A fitted model's guesses for materials that may not exist (not simulated directly)

cubic Cu<sub>3</sub>MgScSe<sub>4</sub> (P-43m, no. 215)
functional: ML-DFT (r2SCAN)
B<sub>0</sub>: 64 GPa

tetragonal neptunium sesquisulfide (P4<sub>2</sub>/nmc, no. 137)
functional: ML-DFT (r2SCAN)
B<sub>0</sub>: 73 GPa